cubic ScSb (100)/fluorite-type RaF2 (111) contact / ML-r2SCAN+rVV10 with HSE06 band edges (remark: this method failed a lab check) / n-type SBH 1.96 eV